# Predictions of a model fitted to DFT for known or invented materials

ML-r2SCAN+rVV10 with HSE06 band edges run on AlNa3Te3 [Pnma], vacancy on the Na sublattice (V(Na)), in the growth regime where the defect forms most readily (remark: further charges may be stable) finished: defect formation energy at the valence band maximum (q = 0) = 0.93 eV
ML-r2SCAN+rVV10 with HSE06 band edges run on BaSe (barium selenide) [Fm-3m], substitutional F impurity at the Se site (F(Se)), in the growth regime where the defect forms most readily (remark: further charges may be stable) finished: defect formation energy at the valence band maximum (q = 0) = 0.94 eV
ML-r2SCAN with HSE06 band edges run on ordered Mg0.5Hg0.25Cd0.25S [I-42m], vacancy on the Hg sublattice (V(Hg)), in the growth regime where the defect forms most readily (remark: further charges may be stable) finished: defect formation energy at the valence band maximum (q = 0) = 2.82 eV
ML-r2SCAN with HSE06 band edges run on minrecordite (CaZnC2O6), substitutional La impurity at the Ca site (La(Ca)), in the growth regime where the defect forms most readily (remark: further charges may be stable) finished: defect formation energy at the valence band maximum (q = 0) = 2.75 eV
ML-r2SCAN with HSE06 band edges run on SiAs2O7 [C2/c], interstitial O, in the growth that favours it most (remark: further charges may be stable) finished: defect formation energy at the valence band maximum (q = 0) = 3.78 eV
ML-r2SCAN with HSE06 band edges run on Ta2O5 (tantala) [Cm], substitutional N impurity at the O site (N(O)), in the growth regime where the defect forms most readily (remark: further charges may be stable) finished: defect formation energy at the valence band maximum (q = 0) = 3.01 eV
ML-r2SCAN with HSE06 band edges run on Sr4Ba3O7 [Immm], substitutional Ni impurity at the Sr site (Ni(Sr)), in the growth regime where the defect forms most readily (remark: further charges may be stable) finished: defect formation energy at the valence band maximum (q = 0) = 1.62 eV
ML-r2SCAN with HSE06 band edges run on ordered Ga1.75Al0.25O3 [P-1], substitutional N impurity at the O site (N(O)), in the growth regime where the defect forms most readily (remark: further charges may be stable) finished: defect formation energy at the valence band maximum (q = 0) = 2.79 eV
ML-r2SCAN+rVV10 with HSE06 band edges run on Bi4Au3Sm3 [I-43d], substitutional Pb impurity at the Bi site (Pb(Bi)), in the growth regime where the defect forms most readily (remark: further charges may be stable) finished: defect formation energy at the valence band maximum (q = 0) = 0.71 eV
ML-r2SCAN+rVV10 with HSE06 band edges run on VPS3 (vanadium phosphorus trisulfide) [Pnnm], vacancy on the S sublattice (v(S)), in the growth regime where the defect forms most readily (remark: further charges may be stable) finished: defect formation energy at the valence band maximum (q = 0) = 1.22 eV
ML-r2SCAN with HSE06 band edges run on BaW2TeO9 [P21], N on O's site, in the growth that favours it most (remark: further charges may be stable) finished: defect formation energy at the valence band maximum (q = 0) = 4.14 eV
ML-r2SCAN+rVV10 with HSE06 band edges run on SrMg2As2 [P-3m1], La on Sr's site, in the growth that favours it most (remark: further charges may be stable) finished: defect formation energy at the valence band maximum (q = 0) = 0.49 eV
ML-r2SCAN with HSE06 band edges run on BiMgVO5 [P21/c], Li on Mg's site, in the growth that favours it most (remark: further charges may be stable) finished: defect formation energy at the valence band maximum (q = 0) = 1.90 eV
ML-r2SCAN with HSE06 band edges run on ordered In0.75Al0.25P [I-42m], P on the In site (P(In)), in the growth regime where the defect forms most readily (remark: further charges may be stable) finished: defect formation energy at the valence band maximum (q = 0) = 2.03 eV
ML-r2SCAN+rVV10 with HSE06 band edges run on Ga4ZnSb4Te [R3m], vacancy on the Sb sublattice (V(Sb)), in the growth regime where the defect forms most readily (remark: further charges may be stable) finished: defect formation energy at the valence band maximum (q = 0) = 2.46 eV
ML-r2SCAN with HSE06 band edges run on ZrO2 (zirconium dioxide) [Pbca], substitutional Sr impurity at the Zr site (Sr(Zr)), in the growth regime where the defect forms most readily (remark: further charges may be stable) finished: defect formation energy at the valence band maximum (q = 0) = 4.41 eV